Estimates only: a machine-learned model predicted what each named method would give, and no value below is a calculation or measurement. Some random noise has been added.

Checked the ML-estimated HSE06 binding energy Eb (neutral defects, > 0 is attractive) for Na on Si's site next to interstitial S in zinc-blende SiGe (F-43m, an ordered alloy) and got about 2.59 eV.
The ML-estimated HSE06 functional places the incremental interstitial binding energy for interstitial Co held at a dopant-vacancy complex of composition Mg2V in Si (remark: all defects neutral) at 2.07 eV.
In the case of the dopant-decorated vacancy SAlV in diamond cubic Si (Fd-3m, No. 227), the total binding energy (neutral cluster relative to all its separate neutral parts, positive if bound) from ML-estimated HSE06 is 4.5 eV.
ML-estimated HSE06 puts the binding energy (positive = bound) for neutral pair from neutral constituents for the complex formed by chromium incorporated on the germanium sublattice and tin incorporated on the silicon sublattice in zinc-blende Si0.5Ge0.5 (ordered alloy phase) at 0.2 eV.
The binding energy (positive if they attract) (between neutral defects) that ML-estimated HSE06 assigns to an iron–iron defect pair (Fe$_{Si}$–Fe$_{i}$) in zinc-blende GeSi (F$\bar{4}$3m, #216, ordered alloy structure) is about 1.4 eV.
